Estimated by a model fitted to DFT

At the ML-HSE06 level, the H interstitial paired with Se occupying one Si site at nearest-neighbour distance in 4H-SiC shows a pair binding energy (Se_Si(0) + H_i(-1) → Se_Si–H_i(-1)) of 0.54 eV.

According to estimated HSE06, Hf on B's site next to N on As's site in c-BAs has a binding energy (positive if they attract) (Fermi level at the valence band's top) of 1.05 eV.

According to ML-estimated HSE06, the Sc_Hf-V_Zr complex in Hf0.5Zr0.5O2 in hafnia's polar orthorhombic form, with Hf and Zr in alternate (001) planes has a binding energy, neutral complex from neutral partners of 0.74 eV.

According to estimated HSE06, a nearest-neighbor pair of substitutional yttrium on the tin sublattice and aluminum substituting for tin in alpha-SnO (space group P4/nmm) has a binding energy when E_F lies at the valence band's top of -0.16 eV.

At the ML-HSE06 level, a nearest-neighbor pair of Ba on the In site and Al substituting for In in cubic InP (space group F-43m) shows a binding energy for Al_In(0) + Ba_In(+1) → Al_In–Ba_In(+1) of 0.32 eV.

At the ML-HSE06 level, the 1NN complex of C occupying one Ge site with a single Lu atom replacing Ge in quartz-type GeO2 shows a neutral-state association energy of 1.32 eV.

At the ML-predicted HSE06 level, interstitial Co next to interstitial K in diamond cubic Si (space group Fd-3m) shows a binding energy (positive if they attract) (Co_i(0) + K_i(+1) → Co_i–K_i(+1)) of 0.12 eV.

According to ML-HSE06, a complex of substitutional Mg on the Ga sublattice and a Co atom at an interstitial site in wurtzite GaN has an equilibrium binding energy at the conduction band's bottom of 0.77 eV.

At the surrogate HSE06 level, the nearest-neighbour pair of interstitial Cl and a single Mn interstitial in A-La2O3 shows an energy released by the reaction Cl_i(+1) + Mn_i(+3) → Cl_i–Mn_i(+4) of 0.07 eV.

At the ML-estimated HSE06 level, the 1NN complex of the As_O substitutional defect with La at a site normally held by Be in wurtzite BeO shows a binding energy associated with As_O(-1) + La_Be(+1) → As_O–La_Be(0) of 1.45 eV.

According to estimated HSE06, a Cl atom occupying a Ge site next to Ti substituting for Ge in germanium has a charge-neutral pair binding energy of 0.94 eV.

According to ML-predicted HSE06, Br on O's site next to a vacancy of O in monoclinic HfO2 has an energy lowering upon pairing, Br_O(0) + v_O(0) → Br_O–v_O(0) of 0.91 eV.

According to surrogate HSE06, the In_Sn-In_Sn complex in rutile SnO2 has an energy released by the reaction In_Sn(0) + In_Sn(0) → In_Sn–In_Sn(0) of 0.73 eV.

At the ML-estimated HSE06 level, Ge substituting for Si beside Fe at a Si site in hafnon (HfSiO4) shows a defect-pair binding energy for Fe_Si(+1) + Ge_Si(0) → Fe_Si–Ge_Si(+1) of 0.04 eV.

According to surrogate HSE06, Al substituting for Ga and one Be atom in place of a host Ga atom on neighbouring sites in crystalline InGaZnO4, with Ga and Zn ordered in rows has a binding energy for all-neutral constituents of 0.04 eV.

According to ML-predicted HSE06, the 1NN complex of interstitial F with Na at a site normally held by Cd in zinc-blende CdTe (space group F-43m) has a binding energy at E_F = the conduction band's bottom of -0.08 eV.